Estimated by a model fitted to DFT

compound, method, remark, work of separation [J/m²]
Pm-3m LaB6(111) on Pmc21 ScAlN2(100) [wurtzite (11-20)], estimated r2SCAN+rVV10, this method failed a lab check: work of separation, 1.97
TlBr(100) with a Cd(0001) overlayer, estimated r2SCAN+rVV10, this method failed a lab check: work of separation, 0.31
RbCl(100) with a KAs(001) overlayer, estimated r2SCAN+rVV10, -, 0.33
CsCl(110) with a rhombohedral MoS₂(0001) overlayer, estimated r2SCAN+rVV10, -, 0.25
PdHg(101) with a HfN(100) overlayer, estimated r2SCAN+rVV10, -, 2.29
TiNb₃O₆(101̄1) with a ThNi₂(101̄1) overlayer, estimated r2SCAN+rVV10, this method failed a lab check: work of separation, 1.71
Ca(111) on C-ended W2C(110) (ζ-Fe2N structure), estimated r2SCAN+rVV10, "this method has passed no lab check, and failed one on pairs that react", 2.73
TbHg(100) with an AcH₂(111) overlayer, estimated r2SCAN+rVV10, -, 1.92
Ni₂In₃(0001) with a ScSi(001) overlayer, estimated r2SCAN+rVV10, -, 2.12
KNdTe₂(101̄4) with a CoPt(101) overlayer, estimated r2SCAN+rVV10, this method failed a lab check: work of separation, 1.45
Ag₃Sn(100) with a PtSi(100) overlayer, estimated r2SCAN+rVV10, -, 2.11
TaB₂(101̄2) with a TaNi₃(010) overlayer, estimated r2SCAN+rVV10, -, 5.19
CaTiO₃(001) with a HfB₁₂(110) overlayer, estimated r2SCAN+rVV10, this method failed a lab check: work of separation, 2.5
Fd-3m LaMg2(100) on I4/m Ba2CaWO6(110), estimated r2SCAN+rVV10, this method failed a lab check: work of separation, 1.97
Cr₃Si(111) with a NbIr(101) overlayer, estimated r2SCAN+rVV10, -, 4.73
ThNiSn(110) with a TiW(110) [bcc (110)] overlayer, estimated r2SCAN+rVV10, this method failed a lab check: work of separation, 3.5
R-3m Bi2Se3(0001) on P4/n SrBr2(110), estimated r2SCAN+rVV10, -, 0.2
PtGe(101) with a V₈N(100) overlayer, estimated r2SCAN+rVV10, -, 4.29
Pnma Ni2Si(101) on Pnma CaH2(001), estimated r2SCAN+rVV10, this method failed a lab check: work of separation, 1.54
Li(111) with a Pa(101) overlayer, estimated r2SCAN+rVV10, -, 2.18
Ba(110)/Sn-ended orthorhombic perovskite-type SrSnO₃(010) interface, estimated r2SCAN+rVV10, this method failed a lab check: a work of adhesion's change between two substrates, 2.82
Ta(110) with a TaIr₃(110) overlayer, estimated r2SCAN+rVV10, -, 6.05
cubic C(111) with a CuAlS₂(101) overlayer, estimated r2SCAN+rVV10, -, 2.25
CoAl(110) with a Nb₅Ge₃(110) overlayer, estimated r2SCAN+rVV10, -, 3.74
LiNbO₂(0001) with a Si₂CN₄(100) overlayer, estimated r2SCAN+rVV10, -, 0.76
YH₂(111) with a Zr₃Al₃C₅(0001) overlayer, estimated r2SCAN+rVV10, -, 1.69
Fddd TiGe2(010) on P63/mmc Ti2InN(0001), estimated r2SCAN+rVV10, -, 3.71
monoclinic HfZrO₄(001) [ferroelectric hafnia (100)] with a HgIn(011̄2) overlayer, estimated r2SCAN+rVV10, this method failed a lab check: work of separation, 0.62
P4/nmm ZrS(001) on Pm-3m SmRh(111), estimated r2SCAN+rVV10, -, 1.67
HgCdTe₂(100) [zincblende (110)] with a CoGa(110) overlayer, estimated r2SCAN+rVV10, this method failed a lab check: work of separation, 1.16
YPtSb(110) with a ZrRu(110) overlayer, estimated r2SCAN+rVV10, this method failed a lab check: work of separation, 3.34
ZnTe(110) with an AgAlS₂(101) overlayer, estimated r2SCAN+rVV10, -, 0.6